Surrogate-model predictions

1. GaN (space group P63mc), Ag migration by the interstitial mechanism, wurtzite, charge +1: estimated r²SCAN migration barrier 0.65 eV
2. polar orthorhombic HfO2 (space group #29), interstitial nitrogen diffusion, charge state +3: estimated r²SCAN migration barrier 0.93 eV
3. HfZrO4 (space group #7), defect pair of a vacant zirconium site and lanthanum incorporated on the zirconium sublattice, an ordered alloy: ML-predicted HSE06 (remark: shallow levels aren't counted) (3-/2-) level relative to the valence band maximum 1.88 eV
4. c-BN, defect pair of titanium incorporated on the boron sublattice and silicon incorporated on the boron sublattice: surrogate HSE06 (remark: shallow levels aren't counted) (0/+) level's depth below the conduction band minimum 1.57 eV
5. bixbyite In2O3 (space group Ia-3), C on In's site next to Zn on In's site: ML-HSE06 (remark: shallow levels aren't counted) (+/2+) level relative to the valence band maximum 0.45 eV
6. La2O3 (space group P-3m1), As migration by the vacancy mechanism, hexagonal, on O's site, paired with a vacancy of O, charge +1: ML-r²SCAN migration barrier 1.93 eV
7. cubic CeO2, defect pair of a vacant oxygen site and zinc incorporated on the cerium sublattice: ML-HSE06 binding energy of the complex (> 0 is attractive) for Zn_{Ce}²⁻ + Va_{O}⁺ ⇌ (Zn_{Ce}–Va_{O})⁻ 1.01 eV
8. B4 ZnO, defect pair of a vacant zinc site and arsenic incorporated on the zinc sublattice: estimated HSE06 binding energy of the complex (> 0 is attractive) for Fermi level in the middle of the gap 3.09 eV
9. α-quartz SiO2 (space group P3221), Ga on Si's site next to Li on Si's site: estimated HSE06 binding energy of the complex (> 0 is attractive) for Ga_{Si}⁻ + Li_{Si}⁺ ⇌ (Ga_{Si}–Li_{Si})⁰ 2.02 eV
10. diamond cubic Si, defect pair of a substitutional nitrogen impurity and a substitutional magnesium impurity: ML-estimated HSE06 binding energy of the complex (> 0 is attractive) for Mg_{Si}⁻ + N_{Si}⁰ ⇌ (Mg_{Si}–N_{Si})⁻ 2.5 eV
11. alpha-quartz GeO2 (space group P3121), Lu on Ge's site next to Y on Ge's site: estimated HSE06 binding energy of the complex (> 0 is attractive) for neutral pair from neutral constituents 1.2 eV
12. 3C-GaP, defect pair of zirconium incorporated on the gallium sublattice and nitrogen incorporated on the phosphorus sublattice: ML-predicted HSE06 binding energy of the complex (> 0 is attractive) for N_{P}⁰ + Zr_{Ga}⁻ ⇌ (N_{P}–Zr_{Ga})⁻ 0.68 eV
13. diamond-cubic Ge (space group #227), interstitial ruthenium diffusion, charge state +2: ML-predicted HSE06 migration barrier 0.98 eV
14. CuAu-I ordered InGaAs2 (space group P-4m2), P on As's site next to Ta on Ga's site, an ordered alloy: ML-HSE06 (remark: shallow levels aren't counted) (+/2+) level relative to the valence band maximum 0.31 eV
15. ordered crystalline InGaZnO4 (space group #10), interstitial vanadium diffusion, charge state +3: ML-HSE06 migration barrier 1.19 eV
16. rock-salt MgO, defect pair of fluorine incorporated on the oxygen sublattice and arsenic incorporated on the magnesium sublattice: estimated HSE06 binding energy of the complex (> 0 is attractive) for As_{Mg}⁻ + F_{O}⁺ ⇌ (As_{Mg}–F_{O})⁰ 1.22 eV
17. zinc-blende ZnSe (space group F-43m), Al on Zn's site next to P on Zn's site: ML-HSE06 (remark: shallow levels aren't counted) (0/2+) level relative to the valence band maximum 1.4 eV
18. anatase TiO2 (space group I41/amd), Nb on Ti's site next to interstitial Co: ML-predicted HSE06 (remark: shallow levels aren't counted) (3+/4+) level's depth below the conduction band minimum 2.24 eV
19. wurtzite AlN (space group P63mc), Ga on Al's site next to interstitial Be: ML-HSE06 binding energy of the complex (> 0 is attractive) for Ga_{Al}⁰ + Be_{i}⁰ ⇌ (Ga_{Al}–Be_{i})⁰ 0.22 eV
20. 2H-MoS2, defect pair of a nitrogen interstitial and a vacant molybdenum site: ML-estimated HSE06 binding energy of the complex (> 0 is attractive) for Va_{Mo}⁻ + N_{i}⁺ ⇌ (Va_{Mo}–N_{i})⁰ 2.07 eV
21. zinc-blende ZnS (space group #216), defect pair of fluorine incorporated on the sulfur sublattice and aluminum incorporated on the zinc sublattice: ML-HSE06 binding energy of the complex (> 0 is attractive) for Al_{Zn}⁺ + F_{S}⁺ ⇌ (Al_{Zn}–F_{S})²⁺ -0.34 eV
22. monoclinic Ga2O3, defect pair of tellurium incorporated on the oxygen sublattice and carbon incorporated on the oxygen sublattice: ML-estimated HSE06 (remark: shallow levels aren't counted) (2+/4+) level relative to the valence band maximum 1.93 eV
23. ZrO2 (space group P21/c), Cr migration by the interstitial mechanism, monoclinic, charge +1: estimated r²SCAN migration barrier 2.71 eV
24. Cu2O (space group Pn-3m), S migration by the interstitial mechanism, cuprite, charge +2: ML-estimated r²SCAN migration barrier 0.74 eV